Estimated by a model fitted to DFT

| Crystal | Space group | Case | Method | Result |
|---|---|---|---|---|
| 4H-SiC | - | Bi_Si-C_Si pair | ML-estimated HSE06 | reaction energy gain for Bi_Si(+1) + C_Si(0) → Bi_Si–C_Si(+1) 0.27 eV |
| HfO2 | Pca21 | complex of iron in place of one hafnium atom and substitutional strontium on the hafnium sublattice | ML-predicted HSE06 | binding energy for Fe_Hf(-1) + Sr_Hf(-2) → Fe_Hf–Sr_Hf(-3) -0.08 eV |
| wurtzite AlN | - | first-neighbour pair formed by an extra Na atom between lattice sites and one N atom in an interstitial position | ML-estimated HSE06 | binding energy in the neutral charge state 4.12 eV |